Estimates, from a fitted model

Columns: ML-estimated refractive index n; ML-estimated band gap [electron-volts]; ML-estimated Debye temperature Θ_D [K]
Dy0.8Ba0.2NiO2 = 2.24 1.67 367
Na2(O3)Cl = 1.46 6.70 343
BeRe6SnAs16 = 4.33 0.52 353
Tl3Al13Te8.4S12.6 = 2.45 2.64 211
Ta2HgGe3Se9 = 3.35 1.16 179
Al0.58Ga0.42Sb = 3.55 1.29 283
TlEuTe2 = 3.12 0.76 139
As3CdCsO9 = 1.69 4.28 314
Ca1.03Mg0.115Mn0.714Fe0.015Ir0.126C2O6 = 1.71 3.59 478
AsBrOF8 = 1.46 4.78 182
ReH4Se4N = 2.60 1.64 168
Li3PS2O2 = 1.81 5.10 449
Ca0.31Sr0.342Co0.038Ba0.31F2 = 1.44 5.96 359
K2Cr3Cd2Te12 = 3.61 0.53 139
InAg4AsSe5 = 3.01 1.29 158
MgV2Br12 = 2.37 1.54 131
Fe2Se3 = 3.62 0.76 214
YScGe2O7 = 1.84 5.52 493
KFeSi2O6 = 1.70 2.97 497
CdSrBaF6 = 1.49 7.24 296
CuIF = 2.55 1.53 178
AlCrO3 = 2.12 3.65 819
K0.9Na0.1GaS2O8 = 1.57 6.54 393
HgAsCl5 = 1.93 3.62 137